Calculated results with some random noise added

At the approximate HSE06 level, C on the O sublattice paired with the Ge_In substitutional defect at nearest-neighbour distance in bixbyite In2O3 in Ia-3 (remark: the host may rearrange around C_O–Ge_In(+7); C_O–Ge_In(+7) may not be converged; the host may rearrange around C_O–Ge_In(+5); C_O–Ge_In(+5) may not be converged) shows a transition level above valence band (+7/+5) of 0.96 eV.
According to approximate HSE06, the Sb-on-Si substitution in the first coordination shell of interstitial O in zinc-blende SiGe (an ordered alloy) has a pair binding energy for a Fermi level at the conduction band's bottom of 0.12 eV.
At the approximate r2SCAN level, Pd on interstitial sites with charge +2 in YOF in R-3m (rhombohedral) (remark: In r2SCAN the search met a form with two or more host atoms on other elements' sites, 2.6 eV under the path's top; The r2SCAN search in 96 sites also met a path whose top is at only about 2.2 eV) shows a rate-limiting migration barrier (within the (0 0 1) plane) of 2.83 eV.
At the approximate HSE06 level, a complex of Sr substituting for Hf and W in place of one Hf atom in Hf0.5Zr0.5O2 in hafnia's polar orthorhombic form, with Hf and Zr in alternate (001) planes shows an energy released by the reaction Sr_Hf(-2) + W_Hf(+1) → Sr_Hf–W_Hf(-1) of 0.35 eV.
According to approximate r2SCAN, Re migration by the vacancy mechanism in TiC in Fm-3m (rock-salt, on Ti's site, paired with a vacancy of Ti) (remark: The search reached its limit of time before it had tried every likely hop, so a lower path is likelier than usual; The C atoms round a vacancy of Ti can bond to each other in many ways, of which a search meets only some) has a rate-limiting migration barrier (in all three dimensions) of 4.39 eV.
At the approximate HSE06 level, the C_O-Nb_Zr pair in monoclinic ZrO2 shows an association energy for C_O(+2) + Nb_Zr(+1) → C_O–Nb_Zr(+3) of 0.44 eV.
According to approximate HSE06, O on C's site next to a vacancy of Si in 3C-SiC in F-43m (remark: v_Si can rearrange into a lower defect) has a stabilization energy of the pair in O_C(+1) + v_Si(-1) → O_C–v_Si(0) of 4.51 eV.
According to approximate HSE06, Si occupying one Ga site and F occupying one O site side by side in β-Ga2O3 in C2/m has a pair binding energy at total charge +2 of -0.8 eV.